## Cr2Mg2O7 (space group C2/c), at 300 K
ML-r²SCAN+U results
lattice heat conductivity: 2.88 W/m-K

## MgB4O7 (space group Pmn21), at 300 K
ML-DFT-r2SCAN results
lattice heat conductivity: 18.5 W/m-K

## CrAsO<sub>4</sub> (space group Cmcm, no. 63), at 300 K
ML-r²SCAN+U results
lattice heat conductivity: 24.2 W/m-K

## Pr2Be2TiO7 (space group P-421m), at 300 K
ML-DFT-r2SCAN results
lattice heat conductivity: 6.8 W/m-K